Properties predicted by machine learning for possibly hypothetical materials (not first-principles results):

When tetragonal Zr4Ti8P3C6 (I4/mmm) is calculated with ML-r2SCAN, the electron-phonon resistivity at 300 K is 40.3 micro-ohm cm.
When Co81Mo11Si8 metallic glass is calculated with ML-r2SCAN (remark: a learned potential made the glass), the dens. is 8.79 g/cm3.
We ran ML-HSE06 + spin-orbit coupling on the junction between Ga0.1875Al0.8125P and AlP0.625As0.375, pseudomorphic on ZnS0.8125Se0.1875(110) (remark: this method failed a lab check) and found that its valence band step from AlAs0.375P0.625 to Al0.8125Ga0.1875P is -0.24 eV.
When Mg9Zn3GeF26 (P3m1) is calculated with ML-HSE06, the ε_inf is 2.15.
When hexagonal MgF3 (magnesium fluoride) (P6322) is calculated with ML-r2SCAN, the me* is 8.0 m0.
We ran ML-r2SCAN on Ra3Pd2 (P63/mmc) and found that its estimated band gap is 0.00 eV.
When tetragonal Er3Mg15Cr3CuO28 (I41/a) (T/K = 300) is calculated with ML-r2SCAN, the lattice contribution to thermal conductivity in the isotopically pure limit is 3.5 W/m-K.
When tantalum carbide (100)/ML tin monoxide is calculated with ML-r2SCAN+rVV10 with HSE06 band edges (remark: this method failed a lab check), the Schottky barrier to the conduction band is 1.30 eV.
When ZrOs2 on AlN(0001) is calculated with ML-r2SCAN with HSE06 band edges (remark: this method failed a lab check), the Schottky barrier to the conduction band is 2.89 eV.
We ran ML-r2SCAN on monoclinic Ga6B2P2O17 (C2) and found that its low-frequency dielectric constant is 8.5.
We ran ML-r2SCAN on rhombohedral ZnZrO6 (zinc zirconium oxide) (R-3) and found that its estimated band gap is 2.52 eV.
When the Al(B) alloy at 800 K is calculated with ML-r2SCAN, the grain boundary segregation free energy is -0.77 eV.
We ran ML-r2SCAN+rVV10 on double-layer LaGeBr (remark: this method failed a lab check) and found that its separation work is 0.249 J/m^2.
We ran an ML model of a dielectric-dependent hybrid + spin-orbit coupling on the junction between BaTi0.75Sn0.25O3 and strontium hafnate, pseudomorphic on SrHfO3(001) (remark: this method failed a lab check) and found that its conduction band step from BaSn0.25Ti0.75O3 to SrHfO3 is 2.46 eV.
We ran ML-r2SCAN+rVV10 on monoclinic tellurium disulfide (P2) and found that its mh is 0.69 m0.
When the junction between β-Ga1.25Al0.75O3 and β-AlGaO3, pseudomorphic on β-Al0.25Ga1.75O3(−201) is calculated with an ML model of a dielectric-dependent hybrid + spin-orbit coupling (remark: this method failed a lab check), the valence band step from β-AlGaO3 to β-Al0.75Ga1.25O3 is 0.08 eV.
When amorphous As40Ge10Si50 is calculated with ML-r2SCAN with HSE06's shift (remark: a learned potential made the glass; this method failed a lab check), the estimated E_Tauc is 1.22 eV.
When monoclinic gallium tantalate (C2/m) is calculated with ML-r2SCAN, the low-frequency dielectric constant is 14.1.
When tetragonal ScGeMoO6 (P42nm) is calculated with ML-r2SCAN+U, the estimated band gap is 1.95 eV.
We ran ML-r2SCAN+rVV10 with HSE06 band edges on HfSiS/ML WSSe (Se side down) (remark: this method failed a lab check) and found that its Schottky barrier to the conduction band is 1.48 eV.
When a neutral Pa vacancy defect in rhombohedral Na2Li2Pa3TaO12 (R3) (in the protactinium-rich limit) is calculated with ML-r2SCAN, the formation enthalpy is 15.55 eV.
We ran ML-HSE06 on a learned potential's paths on migration of the P interstitial in trigonal MgCdZnP2 (magnesium cadmium zinc phosphide) (P3m1) (path: the easiest) and found that its migration energy ΔEm is 0.66 eV.
We ran ML-r2SCAN on a (20-23) slab of hexagonal Ru3O (ruthenium oxide) (P63/mmc) and found that its surface energy γ is 2.00 J/m^2.
When a dilute Ru solute in face-centered cubic palladium is calculated with ML-r2SCAN, the solution energy relative to the elemental solute is 0.49 eV.